Learned estimates of DFT results for possibly hypothetical materials (not simulated directly):

We ran ML-r2SCAN on amorphous Sr50Si30Ta20 oxynitride with 35% N (remark: a learned potential made the glass) and found that its formation energy E<sub>f</sub> is -2.45 eV/atom. We ran ML-r2SCAN on amorphous Al49Mg20Ta19Si12 oxide (remark: a learned potential made the glass) and found that its formation energy E<sub>f</sub> is -3.03 eV/atom. When amorphous Al51Si41Ta8 oxide is calculated with ML-r2SCAN (remark: a learned potential made the glass), the formation energy E<sub>f</sub> is -3.00 eV/atom. We ran ML-r2SCAN on amorphous magnesium silicon oxynitride (Mg<sub>0.5</sub>Si<sub>0.5</sub>O<sub>1.348</sub>N<sub>0.101</sub>) (remark: a learned potential made the glass) and found that its formation energy E<sub>f</sub> is -2.78 eV/atom.